These calculated values have been blurred a little, so none is exact

crystal	space group	system	functional	result
beta-Ga2O3	-	C(O)–Sn(Ga)	approximate HSE06 hybrid DFT	binding energy Eb (positive means attraction) for Fermi energy at the conduction band edge 1.85 eV
monoclinic HfO2	#14	F(O)–Y(Hf)	approximate HSE06 hybrid DFT	binding energy Eb (positive means attraction) for Fermi energy at mid-gap 0.52 eV